Estimated by a model fitted to DFT

ZrO2 [P42/nmc], vacancy-mediated gallium diffusion, tetragonal, on Zr's site, paired with a vacancy of Zr, charge -5 by surrogate HSE06 -> kinetic barrier to long-range diffusion 2.62 eV
BN [F-43m], Lu migration by the vacancy mechanism, zinc-blende, on B's site, paired with a vacancy of B, charge -3 by surrogate HSE06 -> migration energy 3.78 eV
polar orthorhombic HfO2, Te on interstitial sites in charge state 0 by estimated r2SCAN -> hopping barrier for long-range diffusion 1.23 eV